| crystal | functional | remark | hole barrier [eV] |
|---|---|---|---|
| P4/mmm MnPt(110) on Fm-3m MnO(100) | ML-r2SCAN+rVV10 with HSE06 band edges | this method failed a lab check | 1.76 |